Crystal & Symmetry & Case & Method & Remark & Result \\
\hline
RbLiVCl$_{6}$ & P312 & - & ML-r2SCAN+U and HSE06 & - & static dielectric constant κ 8 \\
InAsS$_{3}$ & Cm & (010) surface & ML-r2SCAN+rVV10 & - & surface energy per unit area 0.5 J m-2 \\
BaSi/β-Ga$_{2}$O$_{3}$(010) stack & - & - & ML-r2SCAN meta-GGA & - & interfacial energy σ -0.9 J m-2 \\
a-Si$_{0.56}$Ba$_{0.35}$Al$_{0.09}$O$_{0.52}$N$_{0.72}$ & - & - & ML-r2SCAN with HSE06's shift & a learned potential made the glass; this method failed a lab check & predicted optical band gap (Tauc) 3.9 eV \\
Y$_{2}$MgSe$_{4}$ & Fd$\bar{3}$m & - & ML-r2SCAN+rVV10 & without LO-TO splitting & highest-frequency Γ mode without LO–TO splitting 271 cm-1 \\
K(110) on scheelite-type PbWO$_{4}$(101) & - & - & ML-r2SCAN+rVV10 with HSE06 band edges & - & n-type Schottky barrier height 0.6 eV \\
MnAl$_{2}$Os$_{4}$ & P4/mmm & (114) surface & ML-RPBE & - & ΔE$_{ads}$(CO) at the RPBE level -2.1 eV \\
BaLa$_{2}$V$_{2}$O$_{7}$ & R$\bar{3}$m & - & ML-r2SCAN+U & - & incompressibility 155 GPa \\
amorphous Sc$_{2}$O$_{3}$-doped Ta$_{2}$O$_{5}$ (18 mol% Sc$_{2}$O$_{3}$) & - & - & ML-r2SCAN+rVV10 & a learned potential made the glass & formation energy -3.2 eV atom⁻¹ \\
Pnma Ni2Si(001) on Pa-3 RuSe2(100) & - & - & ML-r2SCAN+rVV10 with HSE06 band edges & this method failed a lab check & n-type Schottky barrier height -0.1 eV \\
K$_{2}$AsF$_{5}$ & Cmcm & - & ML-r2SCAN+rVV10 & - & predicted energy gap 5.6 eV \\
MgCu2-type YPt$_{2}$(111)/chalcopyrite CaGeN$_{2}$(101) & - & - & ML-r2SCAN+rVV10 with HSE06 band edges & this method failed a lab check & n-type Schottky barrier height 1.7 eV \\
F-43m BeTe(100) on Fd-3m Si(100) & - & - & ML-r2SCAN+rVV10 & this method failed a lab check & interface separation energy 1.4 J m-2 \\
Ba3PF3 & P21/m & O on P's site & ML-r2SCAN with HSE06 band edges & further charges may be stable & charge-state transition level (+/0) referenced to the VBM 1.6 eV \\
Mg$_{2}$TaIr$_{2}$ & I4/mmm & - & ML-r2SCAN meta-GGA & - & shear modulus 67 GPa \\
Cs$_{9}$Sr$_{3}$Bi$_{3}$Pd$_{2}$Pt & C2/c & - & ML-r2SCAN meta-GGA & without LO-TO splitting & highest-frequency Γ mode without LO–TO splitting 169 cm-1 \\